MoO17Sr3V6Zn (space group Fm-3m); ML-r2SCAN; electronic permittivity 7.38
largely disordered Hf3Ru/a-HfO2; ML-r2SCAN (remark: a learned potential made the glass; this method failed a lab check); effective work function 3.56 eV
Li4Cu2NbVS8 (space group P-4m2), (110) surface; ML-r2SCAN; ionization potential 4.69 eV
CuReN2 (space group P-6m2); ML-r²SCAN+D4; formation energy -0.05 eV/atom
Ba6Np3Cr3InS19 (space group Pmm2), at 300 K; ML-r²SCAN+rVV10; isotopically pure lattice thermal conductivity 1.68 W/(m K)
AgGe3Sc2(01-11) surface (space group P-3m1); ML-r²SCAN+rVV10; surface energy 1.06 J/m2
amorphous Si37.8Al4.7O7.5N50.1; ML-r²SCAN+rVV10 (remark: a learned potential made the glass); density 3.00 g/cm³
amorphous Sb58S42; ML-r²SCAN+rVV10 (remark: a learned potential made the glass); density 4.82 g/cm³
amorphous zirconium-copper-nickel (54 at.% Zr, 43 at.% Cu and 3 at.% Ni); ML-r2SCAN (remark: a learned potential made the glass); formation energy -0.06 eV/atom
K2ZnCl4·H2O(101) surface (space group Pbam), from the bulk band edges; ML-HSE06; ionization potential 7.36 eV
Ti4BCS2 (space group P-3m1); ML-r2SCAN; bulk modulus 170 GPa
BiIMgO6(0001) surface (space group P312); ML-r2SCAN; surface energy 0.77 J/m2